Surrogate-model predictions

Compound	Method	Remark	Work of separation W<sub>sep</sub> [J m⁻²]
hexagonal titanium(0001) on top of α-Pt<sub>2</sub>Si(112)	ML-estimated r2SCAN+rVV10	-	4.57
gold(001) on a Ti-terminated Ti<sub>2</sub>AlC(0001) substrate	ML-estimated r2SCAN+rVV10	this method has passed no lab check, and failed one on pairs that react	4.38
orthorhombic YGe<sub>3</sub>(010) on top of hexagonal nickel antimonide (10-10)	ML-estimated r2SCAN+rVV10	-	2.15
α-Ti<sub>3</sub>AlC<sub>2</sub>(0001) on top of orthorhombic barium carbonate (001)	ML-estimated r2SCAN+rVV10	this method failed a lab check: work of separation	1.04
tantalum nitride (10-10) (P-6m2) on top of AlB2-type yttrium disilicide (11-20)	ML-estimated r2SCAN+rVV10	-	1.47
orthorhombic Nb<sub>2</sub>B<sub>3</sub>(010) on top of tetragonal silver indium sulfide (110)	ML-estimated r2SCAN+rVV10	this method failed a lab check: work of separation	2.47
cubic rhodium silicide (111) on top of A15 Nb<sub>3</sub>Te(111)	ML-estimated r2SCAN+rVV10	-	4.29
orthorhombic platinum digermanide (110) on top of hexagonal scandium oxysulfide (0001)	ML-estimated r2SCAN+rVV10	this method failed a lab check: work of separation	0.39
P63/mmc Hf2S(0001) on Fm-3m NbC(100)	ML-estimated r2SCAN+rVV10	-	3.65
cubic niobium monoxide (100) on top of rock-salt lanthanum bismuthide (100)	ML-estimated r2SCAN+rVV10	-	1.58
tetragonal tantalum dioxide (101) on top of tetragonal Nb<sub>5</sub>Ge<sub>3</sub>(101)	ML-estimated r2SCAN+rVV10	-	2.76
cubic niobium monoxide (100) on top of cubic cesium hydride (100)	ML-estimated r2SCAN+rVV10	this method failed a lab check: work of separation	0.84